# Output of a DFT surrogate for possibly hypothetical materials (not calculations)

C17H13FO2 in P-1 / ML-r2SCAN+rVV10 / rigidity modulus 5 GPa
Sc3Ti4Si2 in P-62m, no. 189 / ML-r2SCAN / rigidity modulus 58 GPa
MgMnPtO6 in P-31c, no. 163 / ML-r2SCAN / rigidity modulus 77 GPa
Sc2MgZn2 in Pn-3 / ML-r2SCAN / rigidity modulus 42 GPa
Y2TeS in R-3m / ML-r2SCAN+rVV10 / rigidity modulus 44 GPa
KTi24C21Sb6 in P-31m, no. 162 / ML-r2SCAN / rigidity modulus 58 GPa
MnCu3Ag4Bi4Pd12 in P1, no. 1 / ML-r2SCAN / rigidity modulus 29 GPa
Zr3Rh4Ga4 in Immm / ML-r2SCAN / rigidity modulus 51 GPa